Approximate values from a learned model for materials that may not exist (not calculations).

We ran ML-r2SCAN+rVV10 on C$_9$H$_{14}$BrSO (space group #9) and found that its m$_h$* is 10.2 mₑ.

When C26H30N4O9 (space group C2) is calculated with ML-r2SCAN+rVV10, the m$_h$* is 13.7 mₑ.

We ran ML-r2SCAN+U on V$_3$AlO$_8$F$_2$ (space group #25) and found that its m$_h$* is 3.2 mₑ.

When Ra2PbHfO6 (space group Fm-3m) is calculated with ML-r2SCAN, the m$_h$* is 2.02 mₑ.